Output of a DFT surrogate for possibly hypothetical materials (not calculations)

La2 Pd4 Pt3 Sn1 (space group P-4m2) / ML-r2SCAN / intensity reflection coefficient at 650 nm: 54.8 %
Ca6 In1 Pd1 (space group P4/mmm) / ML-r2SCAN / intensity reflection coefficient at 650 nm: 71.2 %
Cu1 Ni6 Pt1 (space group P4/mmm) / ML-r2SCAN / intensity reflection coefficient at 650 nm: 70.9 %
Ag1 Ga2 Sc2 (space group P4/mbm) / ML-r2SCAN / intensity reflection coefficient at 650 nm: 50.8 %
Bi1 In10 Sn1 Ti2 Zr10 (space group P-4m2) / ML-r2SCAN / intensity reflection coefficient at 650 nm: 52.2 %
Ni3 Si2 Zn1 (space group Pmc2_1) / ML-r2SCAN / intensity reflection coefficient at 650 nm: 53.3 %
As3 La8 S1 Sn4 (space group R-3m) / ML-r2SCAN+rVV10 / intensity reflection coefficient at 650 nm: 34.6 %
Al1 Pd2 (space group P6_3/mmc) / ML-r2SCAN / intensity reflection coefficient at 650 nm: 61.7 %
Nb3 Sb1 Ta1 (space group I4_1md) / ML-r2SCAN / intensity reflection coefficient at 650 nm: 57.5 %
Ni1 Si2 Tm1 (space group Cmcm) / ML-r2SCAN / intensity reflection coefficient at 650 nm: 47.0 %
Cr1 Pt1 V4 (space group F-43m) / ML-r2SCAN / intensity reflection coefficient at 650 nm: 62.7 %
Ag2 Al7 Ca6 Pd8 (space group P-3m1) / ML-r2SCAN / intensity reflection coefficient at 650 nm: 71.8 %
K7In3N2 (space group Cmmm) / ML-r2SCAN / intensity reflection coefficient at 650 nm: 31.4 %
Ni2 P3 (space group R-3) / ML-r2SCAN / intensity reflection coefficient at 650 nm: 53.3 %
Y2BiP (space group P63/mmc) / ML-r2SCAN+rVV10 / intensity reflection coefficient at 650 nm: 36.0 %
Au3 Pt1 Sn4 Sr2 (space group P-4m2) / ML-r2SCAN / intensity reflection coefficient at 650 nm: 59.6 %
HfTiCoRh (space group F-43m) / ML-r2SCAN / intensity reflection coefficient at 650 nm: 46.8 %
P1 S3 Sc4 (space group I4/mmm) / ML-r2SCAN / intensity reflection coefficient at 650 nm: 48.6 %
Ga1 Ir2 Sr2 (space group C2/c) / ML-r2SCAN / intensity reflection coefficient at 650 nm: 46.8 %
Ba1 Cu2 Pd8 (space group C2/m) / ML-r2SCAN / intensity reflection coefficient at 650 nm: 60.5 %
Pd9 Se1 W2 (space group P4/mmm) / ML-r2SCAN / intensity reflection coefficient at 650 nm: 61.8 %
In14 Rh7 Ti15 (space group Pmm2) / ML-r2SCAN / intensity reflection coefficient at 650 nm: 56.8 %
Co1 Ru1 Sc1 Ta1 (space group P4mm) / ML-r2SCAN / intensity reflection coefficient at 650 nm: 49.1 %
Al1 Ga2 (space group P-3m1) / ML-r2SCAN / intensity reflection coefficient at 650 nm: 91.4 %